Surrogate-model predictions

We ran surrogate HSE06 on one O atom in an interstitial position as a nearest neighbour of a single P atom replacing Al in α-Al2O3 (R-3c) and found that its binding energy (positive if they attract) (P_Al(+2) + O_i(-2) → P_Al–O_i(0)) is 2.9 eV.
We ran estimated HSE06 on the As_Si-V_Hf pair in hafnon, HfSiO4 and found that its energy lowering upon pairing, As_Si(+1) + v_Hf(-2) → As_Si–v_Hf(-1) is 1.14 eV.
We ran estimated HSE06 on a W_Zr substitution beside Mg at a Zr site in monoclinic ZrO2 (P21/c) and found that its binding energy with pair and constituents neutral is 4.79 eV.
When Fe substituting for B as a nearest neighbour of Nb substituting for B in bulk hexagonal BN is calculated with ML-predicted HSE06, the charge-conserving binding energy for Fe_B(0) + Nb_B(+1) → Fe_B–Nb_B(+1) is 1.45 eV.
We ran estimated HSE06 on a Cl atom occupying a N site paired with K replacing a Ga atom in wurtzite GaN and found that its complex binding energy for total charge 0 is 2.4 eV.
When the F_O-Cl_i pair in wurtzite BeO is calculated with estimated HSE06, the binding energy for E_F pinned at the valence band's top is -0.82 eV.
We ran estimated HSE06 on the C_O-Co_i complex in monoclinic HfO2 and found that its binding energy (attraction positive) for C_O(-2) + Co_i(0) → C_O–Co_i(-2) is 0.64 eV.
When Mo on B's site next to interstitial H in zinc-blende BAs is calculated with ML-HSE06, the binding energy (positive if they attract) (Mo_B(+1) + H_i(0) → Mo_B–H_i(+1)) is 1.39 eV.
When an interstitial Cr atom with substitutional In on the Ge site as its nearest neighbour in diamond-cubic Ge (Fd-3m) is calculated with ML-estimated HSE06, the binding energy (positive if they attract) (In_Ge(-1) + Cr_i(+1) → In_Ge–Cr_i(0)) is 0.52 eV.
When the F_O-Fe_i pair in anatase TiO2 (I41/amd) is calculated with surrogate HSE06, the defect-pair binding energy for F_O(+1) + Fe_i(+2) → F_O–Fe_i(+3) is -0.23 eV.
When the nearest-neighbour configuration of Y substituting for In and the O-on-P substitution in cubic InP (F-43m) is calculated with estimated HSE06, the binding energy for all-neutral constituents is 0.63 eV.
We ran ML-HSE06 on Si on Zn's site next to Si on Zn's site in zinc-blende ZnSe (F-43m) and found that its pair binding energy for a Fermi level at the conduction band's bottom is 0.48 eV.